Surrogate-model predictions

Q: What does ML-hybrid DFT (HSE06) give for interstitial Na next to interstitial Na in wurtzite AlN (P63mc) (remark: shallow levels aren't counted)?
A: The transition level above valence band (+2/0) is 4.7 eV.

Q: What does ML-hybrid DFT (HSE06) give for Y<sub>Ti</sub>–P<sub>O</sub> in anatase titanium dioxide (remark: shallow levels aren't counted)?
A: The transition level above valence band (+1/-2) is 2.81 eV.

Task: estimate the ML-estimated hybrid DFT (HSE06) result for Al on Ge's site next to Ti on Ge's site in α-quartz GeO2 (P3121) (remark: shallow levels aren't counted).
Answer: transition level above valence band (+1/0) 0.64 eV

Task: estimate the ML-estimated hybrid DFT (HSE06) result for Re<sub>Ga</sub>–O<sub>N</sub> in hexagonal gallium nitride (remark: shallow levels aren't counted).
Answer: transition level above valence band (+2/+1) 1.77 eV

Task: estimate the estimated hybrid DFT (HSE06) result for O<sub>i</sub>–Lu<sub>Hf</sub> in monoclinic hafnia (remark: shallow levels aren't counted).
Answer: transition level above valence band (+1/0) 1.19 eV

Task: estimate the surrogate hybrid DFT (HSE06) result for Si on Zr's site next to interstitial H in monoclinic ZrO2 (P21/c) (remark: shallow levels aren't counted).
Answer: transition level above valence band (+1/-1) 3.61 eV

Task: estimate the surrogate hybrid DFT (HSE06) result for O<sub>i</sub>–Mg<sub>C</sub> in 4H-silicon carbide (remark: shallow levels aren't counted).
Answer: transition level above valence band (+2/+1) 0.74 eV

Task: estimate the estimated hybrid DFT (HSE06) result for F<sub>i</sub>–Li<sub>Zr</sub> in ordered Hf<sub>0.5</sub>Zr<sub>0.5</sub>O<sub>2</sub> (Pc, monoclinic) (ordered alloy) (remark: shallow levels aren't counted).
Answer: transition level above valence band (-1/-2) 1.47 eV

Q: What does estimated hybrid DFT (HSE06) give for Cd<sub>Zn</sub>–Al<sub>Ga</sub> in IGZO (P2/m, monoclinic) (ordered alloy) (remark: shallow levels aren't counted)?
A: The transition level above valence band (+1/0) is 0.21 eV.

Q: What does surrogate hybrid DFT (HSE06) give for Mo<sub>Al</sub>–Ge<sub>Al</sub> in alpha-aluminum oxide (R-3c, rhombohedral) (remark: shallow levels aren't counted)?
A: The transition level above valence band (+4/+3) is 1.02 eV.

Q: What does ML-hybrid DFT (HSE06) give for Na<sub>i</sub>–F<sub>i</sub> in disilicon dinitride oxide (Cmc2<sub>1</sub>, orthorhombic) (remark: shallow levels aren't counted)?
A: The transition level above valence band (+1/0) is 0.35 eV.

Task: estimate the surrogate hybrid DFT (HSE06) result for Na<sub>i</sub>–Mn<sub>Si</sub> in hafnium silicate (I4<sub>1</sub>/amd, tetragonal) (remark: shallow levels aren't counted).
Answer: transition level above valence band (+1/0) 2.51 eV

Task: estimate the estimated hybrid DFT (HSE06) result for Be on Sc's site next to interstitial Ni in cubic Sc2O3 (Ia-3) (remark: shallow levels aren't counted).
Answer: transition level above valence band (+1/0) 2.7 eV

Task: estimate the ML-predicted hybrid DFT (HSE06) result for P<sub>Cu</sub>–Cl<sub>O</sub> in cuprite copper(I) oxide (remark: shallow levels aren't counted).
Answer: transition level above valence band (+1/0) 1.39 eV

Task: estimate the ML-hybrid DFT (HSE06) result for Mn<sub>i</sub>–P<sub>Si</sub> in diamond cubic silicon (remark: shallow levels aren't counted).
Answer: transition level above valence band (+1/0) 0.87 eV

Q: What does surrogate hybrid DFT (HSE06) give for H<sub>i</sub>–S<sub>O</sub> in bixbyite indium(III) oxide (remark: shallow levels aren't counted)?
A: The transition level above valence band (+3/+1) is 1.24 eV.